A fitted model's guesses for materials that may not exist (not first-principles results).

[ML-r²SCAN] (011)-oriented orthorhombic DyRuSi₂ surface in Pnma: vacuum work function = 3.17 eV